Surrogate-model predictions

surrogate HSE06 gives a complex of a Mn atom occupying an Al site and W replacing an Al atom in wurtzite AlN (remark: shallow levels aren't counted) a E_C − ε(-1/-2) of 0.27 eV.
ML-estimated HSE06 gives Mo substituting for Ga in the first coordination shell of In on the Ga sublattice in β-Ga2O3 (remark: shallow levels aren't counted) a CBM-referenced depth of ε(+3/+2) of 2.87 eV.
ML-estimated HSE06 predicts that one S atom in place of a host O atom directly beside the O interstitial in c-In2O3 (remark: shallow levels aren't counted) has a +5/+2 thermodynamic level below the CBM of 1.69 eV.
estimated HSE06 predicts that Re on Si's site next to a vacancy of Si in α-quartz SiO2 (remark: shallow levels aren't counted) has a ε(-1/-2) measured down from the conduction band edge of 2.58 eV.
surrogate HSE06 predicts that a complex of Ba replacing a Hf atom and Fe replacing a Hf atom in monoclinic HfO2 (remark: shallow levels aren't counted) has a transition level below conduction band (0/-1) of 4.59 eV.
ML-estimated HSE06 gives Be at a Si site beside Au on the Si site in 3C-SiC (remark: shallow levels aren't counted) a distance of the -1/-2 level below the conduction band of 0.95 eV.
ML-HSE06 predicts that Ga on Zr's site next to Zn on Hf's site in HfZrO4 (space group Pc) (an ordered alloy) (remark: shallow levels aren't counted) has a depth of the -1/-3 level below the CBM of 4.1 eV.
ML-HSE06 predicts that a complex of a Li_Al substitution and a nickel interstitial in α-Al2O3 (remark: shallow levels aren't counted) has a 0/-1 thermodynamic level below the CBM of 4.16 eV.
estimated HSE06 predicts that a complex of tantalum on the indium site and a V_In vacancy in In0.5Ga0.5As, with In and Ga in alternate (001) planes (the real alloy is mostly random) (remark: shallow levels aren't counted) has a ε(0/-1) measured down from the conduction band edge of 0.26 eV.
surrogate HSE06 predicts that a complex of Sb on the Si site and a Cr atom at an interstitial site in β-Si3N4 (remark: shallow levels aren't counted) has a -1/-2 level below the conduction band minimum of 0.93 eV.
ML-estimated HSE06 predicts that La substituting for Zn paired with interstitial Fe in wurtzite ZnO (remark: shallow levels aren't counted) has a +2/+1 transition level relative to the CBM (downward) of 0.58 eV.
ML-predicted HSE06 predicts that the Ca_B-N_i complex in h-BN (space group P63/mmc) (remark: shallow levels aren't counted) has a +1/0 level below the conduction band minimum of 4.1 eV.
surrogate HSE06 predicts that silver replacing a cerium atom paired with gallium on the cerium site in ceria (CeO2) (space group Fm-3m) (remark: shallow levels aren't counted) has a transition level below conduction band (-2/-3) of 1.92 eV.
ML-HSE06 gives one La atom in place of a host Ga atom with Si on the Ga sublattice as its nearest neighbour in crystalline InGaZnO4, with Ga and Zn ordered in rows (remark: shallow levels aren't counted) a +2/+1 thermodynamic level below the CBM of 2.86 eV.
ML-predicted HSE06 gives Se replacing an As atom paired with substitutional Ti on the Ga sublattice in zinc-blende GaAs (remark: shallow levels aren't counted) a CBM-referenced depth of ε(+2/+1) of 1.2 eV.
ML-HSE06 gives the nearest-neighbour configuration of an interstitial Mn atom and Cl substituting for S in molybdenite (MoS2) (space group P63/mmc) (remark: shallow levels aren't counted) a E_C − ε(+1/0) of 0.39 eV.